Estimated by a model fitted to DFT

| crystal | theory | remark | result |
|---|---|---|---|
| AlTi4N3 (0001) (P6_3/mmc) on top of nickel germanide (011) (Pnma) | ML-r2SCAN+rVV10 | - | work of separation (WoS) 3.74 J/m2 |
| zirconium carbide (100) (Fm-3m) on top of zinc fluoride (101) (P4_2/mnm) | ML-r2SCAN+rVV10 | this method failed a lab check: work of separation | work of separation (WoS) 1.21 J/m2 |
| vanadium aluminum carbide (0001) (P6_3/mmc) on top of gallium phosphide (111)B (F-43m) | ML-r2SCAN+rVV10 | this method failed a lab check: work of separation | work of separation (WoS) 3.83 J/m2 |
| actinium (111) (Fm-3m) on top of barium metasilicate (001) (P2_12_12_1) | ML-r2SCAN+rVV10 | this method failed a lab check: work of separation | work of separation (WoS) 0.79 J/m2 |
| F-43m CdS(110) on Cmc21 BaMgF4(010) | ML-r2SCAN+rVV10 | - | work of separation (WoS) 0.69 J/m2 |
| tungsten carbide (11-20) (P-6m2) on top of Sc5Ge3 (10-10) (P6_3/mcm) | ML-r2SCAN+rVV10 | - | work of separation (WoS) 3.68 J/m2 |
| Ba3TiS5 (001) (I4/mcm) on top of zinc gallate (100) (Fd-3m) | ML-r2SCAN+rVV10 | - | work of separation (WoS) 1.76 J/m2 |
| lithium gallate (010) covered by chromium (110) | ML-r2SCAN+rVV10 | this method failed a lab check: a work of adhesion's change between two substrates | interfacial cleavage energy 2.25 J/m2 |
| pentaniobium trisilicide (100) (I4/mcm) on top of gallium nitride (10-10) (P6_3mc) | ML-r2SCAN+rVV10 | this method failed a lab check: work of separation | work of separation (WoS) 2.66 J/m2 |
| trichromium silicide (100) (Pm-3n) on top of iridium oxide (110) (P4_2/mnm) | ML-r2SCAN+rVV10 | - | work of separation (WoS) 4.16 J/m2 |
| CuPN2 (110) (I-42d) on top of yttrium iodide (0001) (R-3) | ML-r2SCAN+rVV10 | - | work of separation (WoS) 0.32 J/m2 |
| Ta2GaC (0001) (P6_3/mmc) on top of scandium monosilicide (010) (Cmcm) | ML-r2SCAN+rVV10 | - | work of separation (WoS) 3.17 J/m2 |